ML estimates for real and hypothetical materials (not first-principles results):

1. Pd5Cu6Pt (Cmmm): ML-DFT (r2SCAN) real permittivity ε′ at 633 nm -9.2